Estimated by a model fitted to DFT

Within surrogate r2SCAN, interstitial Mn in the +2 charge state in Al2O3 (corundum) is found to have an energy barrier for diffusion (excluding formation) of 3.51 eV.

Nb at a site normally held by Zr as a nearest neighbour of substitutional Cl on the O site in monoclinic ZrO2 was studied in ML-HSE06 (remark: shallow levels aren't counted), where its (-1/-2) level measured from the valence band maximum equals 5.14 eV.

The B_Hf substitutional defect as a nearest neighbour of one Ag atom in place of a host Hf atom in m-HfO2 was studied in ML-HSE06 (remark: shallow levels aren't counted), where its -3/-4 level, VBM-referenced equals 2.45 eV.

The -1 state of Sn_Si + V_Si complex in SiC in P63mc (4H) was studied in ML-estimated r2SCAN, where its diffusion barrier equals 3.75 eV.

Within ML-estimated HSE06, substitutional As on the N sublattice next to a Sc atom occupying an Al site in w-AlN is found to have a binding energy (Fermi level at the conduction band's bottom) of -0.05 eV.

A nearest-neighbor pair of an Y_B substitution and substitutional lithium on the boron sublattice in h-BN in P63/mmc was studied in estimated HSE06, where its binding energy for Li_B(-1) + Y_B(0) → Li_B–Y_B(-1) equals 1.65 eV.

The Fe_Si-Zn_Si complex in ZrSiO4 in I41/amd was studied in estimated HSE06 (remark: shallow levels aren't counted), where its energy of the +2/+1 transition above the valence band top equals 0.19 eV.

Within estimated HSE06, Mo substituting for Ga next to S in place of one O atom in beta-Ga2O3 (remark: shallow levels aren't counted) is found to have a ε(+2/+1) referenced to the valence band edge of 1.97 eV.